Estimates, from a fitted model

For each compound: ML-estimated energy gap [eV]; ML-estimated bulk modulus [GPa]; ML-estimated formation energy [eV/atom]; ML-estimated elastic modulus [GPa]
Al0.78Ga0.22N 5.3 204 -1.45 300
Ag₄Gd₄K₂S₉ (C2/m, monoclinic) 2.2 52 -1.54 64
Al0.1164Si0.0036Ga0.38In0.5Sb 0.54 53 -0.18 65
H2CIF 4.5 8.0 -0.49 10
Na7I3O2 3.3 26.5 -1.47 38
Pb₀.₉₉Hg₀.₀₁WO₄ 4.1 66 -1.93 63
RuSi₀.₈Ge₀.₂ 0.26 205 -0.60 260
NbCrPb₂O₆ 2.1 139 -2.12 180